Calculated results with some random noise added

Task: estimate the approximate HSE06 result for Ca on Hf's site next to interstitial Cu in monoclinic HfO2 (remark: the host may rearrange around Ca_Hf(0)).
Answer: binding energy (attraction positive) for Ca_Hf(0) + Cu_i(+2) → Ca_Hf–Cu_i(+2) 0.42 eV

Q: What does approximate HSE06 give for the Hf_Al-V_O pair in alpha-Al2O3 (R-3c)?
A: The energy gain upon Hf_Al(0) + v_O(0) → Hf_Al–v_O(0) is 1.79 eV.

Task: estimate the approximate HSE06 result for a complex of C at a site normally held by Si and a single C atom replacing Si at nearest-neighbour separation in 3C-SiC (F-43m).
Answer: position of the +1/0 level above the VBM 0.13 eV